ML-DFT-HSE06 predicts that AlOF (P1) has a predicted E_g of 6.85 eV.
ML-DFT-HSE06 predicts that Sc₄Tl₂Fe₂SnSe₁₂ (R3) has a predicted E_g of 1.15 eV.
ML-DFT-HSE06 predicts that Ag₁₈Y₅IrSe₁₈ (P1) has a predicted E_g of 0.91 eV.
an ML model of an optimally tuned hybrid with spin-orbit coupling predicts that CuAlTeS (P1) has a predicted E_g of 2.56 eV.